{"formula": "Pb0.5Sr0.5ZrO3/Y0.5La0.5ScO3 interface grown on KNbO3(001)", "xc": "an ML model of a dielectric-dependent hybrid with spin–orbit coupling", "remark": "this method failed a lab check", "VBO (Sr0.5Pb0.5ZrO3 relative to La0.5Y0.5ScO3) [eV]": 0.84}
{"formula": "YScO3/K0.5Ag0.5NbO3 on SrTiO3(001)", "xc": "an ML model of a dielectric-dependent hybrid with spin–orbit coupling", "remark": "this method failed a lab check", "VBO (YScO3 relative to K0.5Ag0.5NbO3) [eV]": -0.57}
{"formula": "β-In0.25Ga1.75O3/β-Al0.25In0.5Ga1.25O3 on β-Ga2O3(001)", "xc": "an ML model of a dielectric-dependent hybrid with spin–orbit coupling", "remark": "this method failed a lab check", "VBO (β-In0.25Ga1.75O3 relative to β-Al0.25In0.5Ga1.25O3) [eV]": -0.18}
{"formula": "Ba0.5Sr0.5Hf0.25Sn0.75O3/KTaO3 interface grown on CaZrO3(001)", "xc": "an ML model of a dielectric-dependent hybrid with spin–orbit coupling", "remark": "this method failed a lab check", "VBO (Ba0.5Sr0.5Hf0.25Sn0.75O3 relative to KTaO3) [eV]": -0.40}
{"formula": "Ca0.5Ba0.5SnO3/SrSnO3 interface grown on SrTiO3(001)", "xc": "an ML model of a dielectric-dependent hybrid with spin–orbit coupling", "remark": "this method failed a lab check", "VBO (Ba0.5Ca0.5SnO3 relative to SrSnO3) [eV]": 0.04}
{"formula": "Pb0.5Ba0.5SnO3/Pb0.5Sr0.5HfO3 interface grown on SrSn0.5Ti0.5O3(001)", "xc": "an ML model of a dielectric-dependent hybrid with spin–orbit coupling", "remark": "this method failed a lab check", "VBO (Ba0.5Pb0.5SnO3 relative to Sr0.5Pb0.5HfO3) [eV]": -0.85}
{"formula": "β-In0.25Ga1.75O3/β-AlIn0.25Ga0.75O3 on β-AlGaO3(−201)", "xc": "an ML model of a dielectric-dependent hybrid with spin–orbit coupling", "remark": "this method failed a lab check", "VBO (β-In0.25Ga1.75O3 relative to β-AlIn0.25Ga0.75O3) [eV]": 0.21}
{"formula": "BaSnO3/CaZrO3 interface grown on Ba0.5Ca0.5HfO3(001)", "xc": "an ML model of a dielectric-dependent hybrid with spin–orbit coupling", "remark": "this method failed a lab check", "VBO (BaSnO3 relative to CaZrO3) [eV]": -0.13}
{"formula": "β-In0.5Al0.5GaO3/β-Ga1.5In0.5O3 interface grown on β-Al1.25Ga0.75O3(001)", "xc": "an ML model of a dielectric-dependent hybrid with spin–orbit coupling", "remark": "this method failed a lab check", "VBO (β-Al0.5In0.5GaO3 relative to β-In0.5Ga1.5O3) [eV]": 0.11}
{"formula": "β-Ga1.75Al0.25O3/β-In0.5Al0.5GaO3 interface grown on β-Al0.5In0.25Ga1.25O3(−201)", "xc": "an ML model of a dielectric-dependent hybrid with spin–orbit coupling", "remark": "this method failed a lab check", "VBO (β-Al0.25Ga1.75O3 relative to β-Al0.5In0.5GaO3) [eV]": -0.38}
{"formula": "β-Ga2O3/β-AlGaO3 on β-ScLuO3(001)", "xc": "an ML model of a dielectric-dependent hybrid with spin–orbit coupling", "remark": "this method failed a lab check", "VBO (β-Ga2O3 relative to β-AlGaO3) [eV]": 0.08}
{"formula": "CaHfO3/PbTi0.5Hf0.5O3 interface grown on PrAlO3(001)", "xc": "an ML model of a dielectric-dependent hybrid with spin–orbit coupling", "remark": "this method failed a lab check", "VBO (CaHfO3 relative to PbHf0.5Ti0.5O3) [eV]": -1.40}
{"formula": "AgNbO3/SrGe0.75Zr0.25O3 interface grown on SrTiO3(001)", "xc": "an ML model of a dielectric-dependent hybrid with spin–orbit coupling", "remark": "this method failed a lab check", "VBO (AgNbO3 relative to SrZr0.25Ge0.75O3) [eV]": 0.94}
{"formula": "Pb0.5Ca0.5TiO3/Ag0.5K0.5NbO3 interface grown on Ba0.5Pb0.5TiO3(001)", "xc": "an ML model of a dielectric-dependent hybrid with spin–orbit coupling", "remark": "this method failed a lab check", "VBO (Ca0.5Pb0.5TiO3 relative to K0.5Ag0.5NbO3) [eV]": 0.87}
{"formula": "Sr0.5Pb0.5SnO3/SrZr0.5Sn0.5O3 on LaAl0.5Y0.5O3(001)", "xc": "an ML model of a dielectric-dependent hybrid with spin–orbit coupling", "remark": "this method failed a lab check", "VBO (Sr0.5Pb0.5SnO3 relative to SrZr0.5Sn0.5O3) [eV]": 1.13}
{"formula": "AgNbO3/PbSnO3 interface grown on BaZrO3(001)", "xc": "an ML model of a dielectric-dependent hybrid with spin–orbit coupling", "remark": "this method failed a lab check", "VBO (AgNbO3 relative to PbSnO3) [eV]": 0.33}
{"formula": "AgTaO3/SrSnO3 interface grown on PbHf0.25Ti0.75O3(001)", "xc": "an ML model of a dielectric-dependent hybrid with spin–orbit coupling", "remark": "this method failed a lab check", "VBO (AgTaO3 relative to SrSnO3) [eV]": 1.22}
{"formula": "K0.5Na0.5NbO3/LaAlO3 on SrTiO3(001)", "xc": "an ML model of a dielectric-dependent hybrid with spin–orbit coupling", "remark": "this method failed a lab check", "VBO (K0.5Na0.5NbO3 relative to LaAlO3) [eV]": -0.01}
{"formula": "PbTi0.75Hf0.25O3/CaSnO3 interface grown on SrTiO3(001)", "xc": "an ML model of a dielectric-dependent hybrid with spin–orbit coupling", "remark": "this method failed a lab check", "VBO (PbHf0.25Ti0.75O3 relative to CaSnO3) [eV]": 1.88}
{"formula": "LaAl0.75Lu0.25O3/Ba0.5Ca0.5TiO3 on PbHfO3(001)", "xc": "an ML model of a dielectric-dependent hybrid with spin–orbit coupling", "remark": "this method failed a lab check", "VBO (LaAl0.75Lu0.25O3 relative to Ba0.5Ca0.5TiO3) [eV]": -0.07}
{"formula": "β-Al0.5In0.25Ga1.25O3/β-Al1.25In0.25Ga0.5O3 interface grown on β-Al1.25In0.5Ga0.25O3(010)", "xc": "an ML model of a dielectric-dependent hybrid with spin–orbit coupling", "remark": "this method failed a lab check", "VBO (β-Al0.5In0.25Ga1.25O3 relative to β-Al1.25In0.25Ga0.5O3) [eV]": 0.25}
{"formula": "K0.5Na0.5Nb0.75Sb0.25O3/BaTiO3 interface grown on KTaO3(001)", "xc": "an ML model of a dielectric-dependent hybrid with spin–orbit coupling", "remark": "this method failed a lab check", "VBO (K0.5Na0.5Nb0.75Sb0.25O3 relative to BaTiO3) [eV]": -0.41}
{"formula": "KSb0.75Ta0.25O3/LaIn0.75Al0.25O3 interface grown on BaTiO3(001)", "xc": "an ML model of a dielectric-dependent hybrid with spin–orbit coupling", "remark": "this method failed a lab check", "VBO (KTa0.25Sb0.75O3 relative to LaAl0.25In0.75O3) [eV]": -0.75}
{"formula": "β-Al1.5In0.25Ga0.25O3/β-AlIn0.5Ga0.5O3 on β-AlGaO3(−201)", "xc": "an ML model of a dielectric-dependent hybrid with spin–orbit coupling", "remark": "this method failed a lab check", "VBO (β-Al1.5In0.25Ga0.25O3 relative to β-AlIn0.5Ga0.5O3) [eV]": -0.45}
{"formula": "Na0.5K0.5TaO3/SrHfO3 interface grown on PbHfO3(001)", "xc": "an ML model of a dielectric-dependent hybrid with spin–orbit coupling", "remark": "this method failed a lab check", "VBO (K0.5Na0.5TaO3 relative to SrHfO3) [eV]": 0.53}
{"formula": "SrZrO3/SrSnO3 interface grown on SrZrO3(001)", "xc": "an ML model of a dielectric-dependent hybrid with spin–orbit coupling", "remark": "this method failed a lab check", "VBO (SrZrO3 relative to SrSnO3) [eV]": 0.05}
{"formula": "β-Al0.25In0.25Ga1.5O3/β-Al0.75In0.5Ga0.75O3 interface grown on β-Al1.5In0.5O3(−201)", "xc": "an ML model of a dielectric-dependent hybrid with spin–orbit coupling", "remark": "this method failed a lab check", "VBO (β-Al0.25In0.25Ga1.5O3 relative to β-Al0.75In0.5Ga0.75O3) [eV]": -0.18}
{"formula": "β-Al0.75In0.5Ga0.75O3/β-In0.25Ga1.75O3 on β-Al0.25Ga1.75O3(010)", "xc": "an ML model of a dielectric-dependent hybrid with spin–orbit coupling", "remark": "this method failed a lab check", "VBO (β-Al0.75In0.5Ga0.75O3 relative to β-In0.25Ga1.75O3) [eV]": 0.09}
{"formula": "BiGa0.25Al0.75O3/Y0.5La0.5ScO3 interface grown on SrHfO3(001)", "xc": "an ML model of a dielectric-dependent hybrid with spin–orbit coupling", "remark": "this method failed a lab check", "VBO (BiAl0.75Ga0.25O3 relative to La0.5Y0.5ScO3) [eV]": 0.74}
{"formula": "La0.5Y0.5Al0.5Sc0.5O3/Ba0.5Ca0.5Sn0.25Ge0.75O3 interface grown on Sr0.5Pb0.5SnO3(001)", "xc": "an ML model of a dielectric-dependent hybrid with spin–orbit coupling", "remark": "this method failed a lab check", "VBO (La0.5Y0.5Al0.5Sc0.5O3 relative to Ba0.5Ca0.5Sn0.25Ge0.75O3) [eV]": 0.16}
{"formula": "NaNbO3/Pb0.5Ba0.5TiO3 interface grown on SrTiO3(001)", "xc": "an ML model of a dielectric-dependent hybrid with spin–orbit coupling", "remark": "this method failed a lab check", "VBO (NaNbO3 relative to Ba0.5Pb0.5TiO3) [eV]": -1.15}
{"formula": "Na0.5K0.5TaO3/KTaO3 interface grown on SrTiO3(001)", "xc": "an ML model of a dielectric-dependent hybrid with spin–orbit coupling", "remark": "this method failed a lab check", "VBO (K0.5Na0.5TaO3 relative to KTaO3) [eV]": 0.01}